Estimates, from a fitted model

# ML-estimated elastic modulus [GPa]; ML-estimated melting point [kelvins]
Y3SnC, 160 2200
Ta0.54Mn0.003Fe0.297Al0.16, 250 1900
Er0.667Yb0.667Lu0.667Ti1.8Fe0.2O7, 240 2100
YbNbS4, 75 1600
Pt0.88Rh0.12, 190 1900
TaN2, 506 2200
Cu2Al0.14Si0.86Se3, 65 1100
MnSnCa2, 60 1400
Pt0.86Rh0.14, 190 1800
Ti3Ge, 160 1900
Fm-3m Ti0.91Hf0.09N, 450 3000
BeSiAs2, 140 1700
Ta0.04Ti0.96C, 460 3300
HfNbTaAgMnN5, 260 1900
N6AlSiC4, 69 970
Sc3O4, 240 2700
SnRh0.15Au0.85, 78 780
cubic HfP2O7 (Pa-3, No. 205), 140 1800
Cu2Ga0.08Ge0.92Se3, 55 990
Cu0.3Pt0.7, 210 1500
W0.9Mo0.1, 400 3300
In11Ir1.92Te0.08, 76 830
Yb3NbO7, 200 2400
Sr6Re2Se7S6, 53 1300
Eu2W2O9, 140 1700
Nb0.42Cr2.58, 270 2000
PrAs2, 100 1600
SrHf4Cu3O12 (Im-3, No. 204), 250 2200
ZrMnC2, 310 2400
F, 9 78
Ti0.2Mo0.8C, 500 2700
TiZrWC3, 470 3000